Estimates from a network trained on simulations for materials that may not exist (not simulated directly):

## La4MgNi2O9 (Pca2_1)
ML-r²SCAN + spin-orbit coupling results
conduction-band spin-splitting coefficient α: 0.0690 eV Å

## Mg4CN (Pc), interstitial C
ML-r²SCAN with HSE06 band edges results
remark: further charges may be stable
(+1/0) level's depth below the conduction band minimum: 0.44 eV

## NiPdTi6 (F4_132)
ML-r2SCAN results
interband contribution to ε_2 at 1 eV: 52.3

## BBaO4Y (C2/m), 300 K
ML-r2SCAN results
median phonon mean free path for heat conduction: 16.0 nm

## K2CrO(P2O7) (Cm)
ML-r²SCAN+U and HSE06 results
effective g_33 along the optimum direction: 165 mV m/N

## Ge2P3TeY6 (C2/m)
ML-r²SCAN+rVV10 results
optical reflectivity R at 633 nm: 33.7 %

## Ba6BeS2Si2Te5 (P-1), 300 K
ML-r²SCAN+rVV10 results
median phonon mean free path for heat conduction: 24.1 nm

## CaMg2Ga (P4/nmm)
ML-r2SCAN results
L*: 88.1